monoclinic B4Ge3K12S20Sn in Cc by ML-r2SCAN+U and PBEsol+U => static dielectric constant κ 7.7
trigonal Ag2AlFeO4 in P-3m1 by ML-r2SCAN+U, with HSE06's ε∞ => static dielectric constant κ 11.2
CsBa2SnS4Cl in I4/mcm by ML-r2SCAN and r2SCAN+rVV10 => static dielectric constant κ 10.0
rhombohedral F7Mg2 in R3c by ML-r2SCAN+U and HSE06 => static dielectric constant κ 5.68
orthorhombic CdO3Si in Pbam by ML-HSE06 => static dielectric constant κ 9.2
Cu3TaTe2S2 in P1 by ML-r2SCAN => static dielectric constant κ 8.2
triclinic Er5Mo2O12 in P1 by ML-r2SCAN+U and HSE06 => static dielectric constant κ 15.7
trigonal K3O14V5 in P31m by ML-r2SCAN => static dielectric constant κ 18.7
C15H11Br2N3Zn in C2/c by ML-r2SCAN and r2SCAN+rVV10 => static dielectric constant κ 4.25
ScBiO3 in C2/c by ML-r2SCAN => static dielectric constant κ 37.3
NaBa2SiO4F in I4/mcm by ML-r2SCAN => static dielectric constant κ 12.6
orthorhombic F6MgRbSc in Imma by ML-r2SCAN0 => static dielectric constant κ 7.2
tetragonal O8RbTe2Y in I-4 by ML-r2SCAN => static dielectric constant κ 12.1
K5Ba6P6Br3O23 in I4 by ML-r2SCAN => static dielectric constant κ 10.7
BPtF7 in P21 by ML-r2SCAN0 => static dielectric constant κ 4.01
trigonal Al13C14Y in P3 by ML-r2SCAN => static dielectric constant κ 19.6